Values estimated by a neural network for real and hypothetical materials.

When ZrSe2 monolayer/TaSe2 is calculated with ML-r²SCAN+rVV10, the unrelaxed work of separation is 0.3 J/m².
We ran ML-r²SCAN+rVV10 on GeSe monolayer/Pd (110) and found that its unrelaxed work of separation is 3.5 J/m².
When SnO monolayer/Re (0001) is calculated with ML-r²SCAN+rVV10, the unrelaxed work of separation is 1.6 J/m².
When PtS2 monolayer/TiTe2 is calculated with ML-r²SCAN+rVV10, the unrelaxed work of separation is 0.3 J/m².
When SnSe monolayer/Ta (100) is calculated with ML-r²SCAN+rVV10, the unrelaxed work of separation is 4.6 J/m².
When GaS monolayer/Ir (110) is calculated with ML-r²SCAN+rVV10, the unrelaxed work of separation is 1.4 J/m².
When SnSe2 monolayer/Pb (100) is calculated with ML-r²SCAN+rVV10, the unrelaxed work of separation is 0.6 J/m².
When monolayer TiS3 on VN(100) is calculated with ML-r²SCAN+rVV10, the unrelaxed work of separation is 0.8 J/m².
We ran ML-r²SCAN+rVV10 on HfSe2 monolayer/PdTe2 and found that its unrelaxed work of separation is 0.3 J/m².
When Sb2Te3 monolayer/VSe2 is calculated with ML-r²SCAN+rVV10, the unrelaxed work of separation is 0.3 J/m².
We ran ML-r²SCAN+rVV10 on monolayer MoSi2N4 on Fe(110) and found that its unrelaxed work of separation is 0.4 J/m².
When WS2 monolayer/AuIn2 (111) is calculated with ML-r²SCAN+rVV10, the unrelaxed work of separation is 0.4 J/m².
When h-BN monolayer/NbC (100) is calculated with ML-r²SCAN+rVV10, the unrelaxed work of separation is 0.4 J/m².
When MoSi2N4 monolayer/V (110) is calculated with ML-r²SCAN+rVV10, the unrelaxed work of separation is 1.1 J/m².
When Bi2Se3 monolayer/NiSi2 (110) is calculated with ML-r²SCAN+rVV10, the unrelaxed work of separation is 0.4 J/m².
When monolayer MoTe2 on Td-WTe2 is calculated with ML-r²SCAN+rVV10, the unrelaxed work of separation is 0.3 J/m².